# Approximate values from a learned model for real and hypothetical materials

Formula & Space group & System & Functional & Remark & VBM depth below vacuum [eV] \\
\hline
(210) ordered Zn0.2Cd0.8O surface & I-4 & from the bulk band edges & ML-HSE06 & - & 6.42 \\
(100) CaZrN2 surface & I41/amd & from the bulk band edges & ML-r2SCAN & - & 3.39 \\
(10-2) CsBaTaS4 surface & P21/m & from the bulk band edges & ML-r2SCAN+rVV10 & - & 5.04 \\
Sr3Zr2O7 & Cmcm & (010) surface, from the bulk band edges & ML-HSE06 & - & 5.08 \\
(10-1) C4H8ErNO8 surface & P21 & from the bulk band edges & ML-r2SCAN & 4f levels left out & 6.98 \\
(01-12) La2YGa3O9 surface & P3c1 & from the bulk band edges & ML-HSE06 & - & 6.94 \\
(001) ZnRhB4C16N16 surface & C2/m & from the bulk band edges & ML-r2SCAN+rVV10 & - & 7.33 \\
(001) Ag2CdSiS4 surface & I-42m & from the bulk band edges & ML-HSE06 & - & 5.64 \\
CsMgH3 & P63/mmc & (10-12) surface, from the bulk band edges & ML-r2SCAN & - & 4.78 \\
(01-15) Ra2H3Cl surface & P-3m1 & from the bulk band edges & ML-r2SCAN & - & 4.04 \\
(041) Sr2ThO4 surface & Pbam & from the bulk band edges & ML-r2SCAN & - & 4.42 \\
UO2(SO4) & P-1 & (001) surface, from the bulk band edges & ML-r2SCAN & - & 8.78 \\
La2Ta3Sb3O18 & Amm2 & (011) surface, from the bulk band edges & ML-HSE06 & - & 8.02 \\
(011) TlMoH2Cl8 surface & P-1 & from the bulk band edges & ML-HSE06 & - & 7.66 \\
(010) BeHg2Se3 surface & Imm2 & from the bulk band edges & ML-HSE06 & - & 5.90 \\
Al2GeSe & I-42d & (110) surface, from the bulk band edges & ML-r2SCAN & - & 5.26 \\